ML-DFT-r2SCAN gives Ca1 Ir4 Ni8 [#139] a stiffness coefficient c44 of 95 GPa.